Surrogate-model predictions

trirutile MgSb₂O₆(001) covered by cubic TbHg(100) | estimated r2SCAN+rVV10 (remark: this method failed a lab check: work of separation) | work of separation per unit area: 5.08 J m⁻²
zircon-type TbVO₄(100) covered by orthorhombic Ba₂ZnAs₂(010) | estimated r2SCAN+rVV10 | work of separation per unit area: 0.97 J m⁻²